Crystal & Space group & Functional & Remark & Highest zone-center phonon frequency [cm⁻¹] \\
\hline
rhombohedral ScBi3O6 & R-3, No. 148 & ML-r2SCAN & without LO-TO splitting & 629 \\